formula & space group & functional & result \\
\hline
Fr2UIrS6 & P-31m & ML-r2SCAN meta-GGA & hole effective mass 1.85 m_0 \\
monoclinic Mg2SnS8O28 & P21/c & ML-r2SCAN meta-GGA & hole effective mass 23.0 m_0 \\
Cs2USCl5 & I4mm & ML-r2SCAN+U+rVV10 & hole effective mass 5.9 m_0 \\
trigonal Li2CaPF & P3221 & ML-r2SCAN meta-GGA & hole effective mass 0.74 m_0 \\
laurionite-type lead bromide hydroxide & - & ML-r2SCAN meta-GGA & hole effective mass 1.66 m_0 \\
tetragonal Se2Cr3O8 & P-42m & ML-r2SCAN+U & hole effective mass 7.6 m_0 \\
rhombohedral CaThAs2 & R-3m & ML-r2SCAN+rVV10 & hole effective mass 0.66 m_0 \\
triclinic Gd2HI3BrF & P1 & ML-r2SCAN+rVV10 & hole effective mass 1.85 m_0 \\
triclinic RbHg2MnCl8 & P-1 & ML-r2SCAN+U+rVV10 & hole effective mass 5.0 m_0 \\
ScTaO4 & Pnma & ML-r2SCAN meta-GGA & hole effective mass 2.64 m_0 \\
monoclinic CaNiTi2O6 & C2/c & ML-r2SCAN+U & hole effective mass 6.7 m_0 \\
SrH2SiP4O14 & P-1 & ML-r2SCAN meta-GGA & hole effective mass 8.3 m_0 \\
BaAu2Te2 & I41/amd & ML-r2SCAN+rVV10 & hole effective mass 0.59 m_0 \\
cubic Cs2CdZnF6 & Fm-3m & ML-r2SCAN+U & hole effective mass 1.43 m_0 \\
trigonal Pb5Ta4O15 & P-3c1 & ML-r2SCAN meta-GGA & hole effective mass 1.83 m_0 \\
monoclinic Ac2CoSnO6 & C2/m & ML-r2SCAN+U & hole effective mass 2.32 m_0 \\
hexagonal HoNbO3 & P63cm & ML-r2SCAN+U & hole effective mass 1.29 m_0 \\
orthorhombic BaCdMgSb2 & Cmc21 & ML-r2SCAN+rVV10 & hole effective mass 0.38 m_0 \\
KBaScCl6 & P-31c & ML-r2SCAN+rVV10 & hole effective mass 9.7 m_0 \\
orthorhombic CsCuBr3 (cesium tribromocuprate(II)) & C2221 & ML-r2SCAN+U+rVV10 & hole effective mass 2.28 m_0 \\
trigonal C12H8N4Se & P321 & ML-r2SCAN+rVV10 & hole effective mass 4.9 m_0 \\
monoclinic TlUCl5 & C2/c & ML-r2SCAN+U & hole effective mass 16.9 m_0 \\
triclinic CeVO2(SO3)2 & P-1 & ML-r2SCAN meta-GGA & hole effective mass 20.1 m_0 \\
tetragonal NaThTiN3 & I4/mmm & ML-r2SCAN+rVV10, without spin-orbit coupling, averaged at 300 K, over all directions & direction-averaged hole mass 0.77 m_0 \\